ML-r2SCAN+rVV10 with HSE06 band edges gives a SrBi2Ta2O9(100)/Ba2SnO4(001) stack an electron barrier from the substrate into the film of -1.12 eV.
ML-r2SCAN+rVV10 with HSE06 band edges gives P-3m1 CaZn2P2(0001) on P-3m1 CaI2(0001) an electron barrier from the substrate into the film of -0.09 eV.
ML-r2SCAN+rVV10 with HSE06 band edges gives P4/nmm BaHBr(001) on P4mm BaTiO3(100) an electron barrier from the substrate into the film of 1.76 eV.
ML-r2SCAN+rVV10 with HSE06 band edges predicts that Cmc21 SrBi2Ta2O9(100) on I-42m Cu2WS4(001) has an electron barrier from the substrate into the film of -0.29 eV.
ML-r2SCAN+rVV10 with HSE06 band edges gives an AlN(10-10)/CuNbO3(110) stack an electron barrier from the substrate into the film of 2.67 eV.
ML-r2SCAN+rVV10 with HSE06 band edges gives a monoclinic Ga2O3(100)/Sb2Se3(100) stack an electron barrier from the substrate into the film of 0.53 eV.
ML-r2SCAN+rVV10 with HSE06 band edges predicts that Fm-3m CdF2(110) on P63/mmc MoSe2(0001) has an electron barrier from the substrate into the film of 0.73 eV.
ML-r2SCAN+rVV10 with HSE06 band edges predicts that a CaO(100)/MnS(100) stack has an electron barrier from the substrate into the film of 0.31 eV.
ML-r2SCAN+rVV10 with HSE06 band edges predicts that an AlN(10-10)/Si2CN4(100) stack, fit 2 has an electron barrier from the substrate into the film of -0.18 eV.
ML-r2SCAN+rVV10 with HSE06 band edges gives a SrF2(110)/B6As(01-12) stack an electron barrier from the substrate into the film of 1.90 eV.
ML-r2SCAN+rVV10 with HSE06 band edges predicts that a Rb2Se(111)/hexagonal BN(0001) stack has an electron barrier from the substrate into the film of 0.21 eV.
ML-r2SCAN+rVV10 with HSE06 band edges predicts that a Ca3VN3(001)/As2Se3(010) stack has an electron barrier from the substrate into the film of 0.15 eV.